Formula, Space group, System, Functional, Remark, Result
amorphous Ir89Zr11 oxynitride with 59% N, -, -, ML-r2SCAN+rVV10, a learned potential made the glass, density 9.91 g/cm³
Au3Cu2Y3Zn8, R-3m, -, ML-r²SCAN, -, formation energy -0.43 eV per atom
P-3m1 Sc2C(0001) on P-4m2 InGaAs2(001) [zincblende (100)], -, -, ML-r2SCAN+rVV10, this method failed a lab check, work of separation 2.61 J/m²
mückeite (BiCuNiS3), -, -, ML-r²SCAN, -, hole mass 1.47 m_e
LiNdPdO3, C2/m, "neutral O vacancy, O-rich", ML-r²SCAN, -, formation energy 2.82 eV
CoI5Rb3, Pmmn, -, ML-r2SCAN+U+rVV10, -, hole mass 3.2 m_e
Ba2Cs3Ga3H4P4, P-1, -, ML-r2SCAN+rVV10, -, mean electron effective mass 0.73 electron masses
junction between Mg0.375Hg0.625S and Al0.1875In0.8125P (substrate: InP(110)), -, -, ML-HSE06 + SOC, this method failed a lab check, electron barrier from the first layer into the second 0.69 eV